Estimated by a model fitted to DFT

ML-estimated r²SCAN+rVV10 run on NbAs2(001)/K2PdCl4(111) (remark: this method failed a lab check: work of separation) finished: work of separation = 1.56 J/m²
ML-estimated r²SCAN+rVV10 run on Co(0001)–SrO(001) interface (remark: this method failed a lab check: a work of adhesion's change between two substrates) finished: work of separation = 1.03 J/m²